Estimated by a model fitted to DFT

{"compound": "hexagonal Lu(0001)/tetragonal Ti2N(111) interface", "method": "estimated r2SCAN+rVV10", "work of separation W_sep [J m-2]": 3.16}
{"compound": "monoclinic CuAl(001)/cubic K(100) interface", "method": "estimated r2SCAN+rVV10", "work of separation W_sep [J m-2]": 1.28}
{"compound": "cubic ScRh3(111)/hexagonal La10Si8O3(10-10) interface", "method": "estimated r2SCAN+rVV10", "work of separation W_sep [J m-2]": 3.28}
{"compound": "cubic Pd(100)/cubic Ir3Ge7(100) interface", "method": "estimated r2SCAN+rVV10", "work of separation W_sep [J m-2]": 3.72}
{"compound": "P63/mmc Ti2InN(0001) on Pm-3m PaIr3(100)", "method": "estimated r2SCAN+rVV10", "work of separation W_sep [J m-2]": 5.92}
{"compound": "Na(110) on a BaF2(110) substrate", "method": "estimated r2SCAN+rVV10", "remark": "this method failed a lab check: a work of adhesion's change between two substrates", "work of separation W_sep [J m-2]": 0.37}
{"compound": "tetragonal NbRu(101)/orthorhombic Zn2SnO4(001) [spinel (100)] interface", "method": "estimated r2SCAN+rVV10", "remark": "this method failed a lab check: work of separation", "work of separation W_sep [J m-2]": 3.01}
{"compound": "cubic Cu15Si4(100)/orthorhombic MoP2(010) interface", "method": "estimated r2SCAN+rVV10", "work of separation W_sep [J m-2]": 2.03}
{"compound": "Fm-3m TaN(100) on I-4 ZnGa2Se4(001)", "method": "estimated r2SCAN+rVV10", "remark": "this method failed a lab check: work of separation", "work of separation W_sep [J m-2]": 1.49}
{"compound": "Pb(001) on a Si-terminated Ti3SiC2(0001) substrate", "method": "estimated r2SCAN+rVV10", "remark": "this method has passed no lab check, and failed one on pairs that react", "work of separation W_sep [J m-2]": 1.1}
{"compound": "rhombohedral RbTbSe2(0001)/trigonal Ho2O2Se(0001) interface", "method": "estimated r2SCAN+rVV10", "work of separation W_sep [J m-2]": 0.17}
{"compound": "orthorhombic GdAlO3(100)/trigonal Te(10-10) interface", "method": "estimated r2SCAN+rVV10", "work of separation W_sep [J m-2]": 0.32}
{"compound": "hexagonal ZrB2(0001)/tetragonal MoB(001) interface", "method": "estimated r2SCAN+rVV10", "work of separation W_sep [J m-2]": 5.15}
{"compound": "orthorhombic BiInO3(100)/cubic InP(110) interface", "method": "estimated r2SCAN+rVV10", "work of separation W_sep [J m-2]": 1.32}
{"compound": "monoclinic TaSb2(001)/cubic TbHg(111) interface", "method": "estimated r2SCAN+rVV10", "work of separation W_sep [J m-2]": 2.82}
{"compound": "hexagonal Nb5N6(10-12)/orthorhombic NiGe(001) interface", "method": "estimated r2SCAN+rVV10", "work of separation W_sep [J m-2]": 2}
{"compound": "orthorhombic PtSi(101)/orthorhombic PdSi(011) interface", "method": "estimated r2SCAN+rVV10", "work of separation W_sep [J m-2]": 2.33}
{"compound": "rhombohedral NiS(11-20)/cubic CdO(100) interface", "method": "estimated r2SCAN+rVV10", "remark": "this method failed a lab check: work of separation", "work of separation W_sep [J m-2]": 0.63}
{"compound": "tetragonal TiAl(110)/tetragonal CaO2(001) interface", "method": "estimated r2SCAN+rVV10", "remark": "this method failed a lab check: work of separation", "work of separation W_sep [J m-2]": 8.03}
{"compound": "hexagonal NbB2(10-11)/tetragonal V3B2(100) interface", "method": "estimated r2SCAN+rVV10", "work of separation W_sep [J m-2]": 4.39}
{"compound": "hexagonal Zr(0001)/cubic CoSi(111) interface", "method": "estimated r2SCAN+rVV10", "work of separation W_sep [J m-2]": 4.66}
{"compound": "orthorhombic InS(010)/trigonal CaMg2Sb2(0001) interface", "method": "estimated r2SCAN+rVV10", "work of separation W_sep [J m-2]": 0.9}
{"compound": "cubic HfIr3(111)/tetragonal NbIr(101) interface", "method": "estimated r2SCAN+rVV10", "work of separation W_sep [J m-2]": 5.89}
{"compound": "Pd(111) on a rutile-structured SiO2(100) substrate", "method": "estimated r2SCAN+rVV10", "remark": "this method failed a lab check: a work of adhesion's change between two substrates", "work of separation W_sep [J m-2]": 0.5}
{"compound": "cubic AlAs(100)/tetragonal ZnIn2Se4(100) interface", "method": "estimated r2SCAN+rVV10", "work of separation W_sep [J m-2]": 2.45}
{"compound": "cubic RhSi(110)/cubic CuBr(110) interface", "method": "estimated r2SCAN+rVV10", "remark": "this method failed a lab check: work of separation", "work of separation W_sep [J m-2]": 0.9}
{"compound": "tetragonal NbPd3(001)/monoclinic TaON(111) interface", "method": "estimated r2SCAN+rVV10", "remark": "this method failed a lab check: work of separation", "work of separation W_sep [J m-2]": 2.82}
{"compound": "P4/nmm InBi(001) on Pm-3m HoTl(110)", "method": "estimated r2SCAN+rVV10", "work of separation W_sep [J m-2]": 1.11}
{"compound": "cubic HfW2(111)/cubic HoMg(100) interface", "method": "estimated r2SCAN+rVV10", "work of separation W_sep [J m-2]": 3.74}
{"compound": "rhombohedral Ti5Al2C3(0001)/trigonal BeF2(10-10) interface", "method": "estimated r2SCAN+rVV10", "remark": "this method failed a lab check: work of separation", "work of separation W_sep [J m-2]": 1.71}
{"compound": "Sr(111) on a MgSiN2(100) substrate", "method": "estimated r2SCAN+rVV10", "remark": "this method failed its lab check", "work of separation W_sep [J m-2]": 1.64}
{"compound": "I41/amd Sn(100) on R-3c InF3(01-12)", "method": "estimated r2SCAN+rVV10", "remark": "this method failed a lab check: work of separation", "work of separation W_sep [J m-2]": 0.72}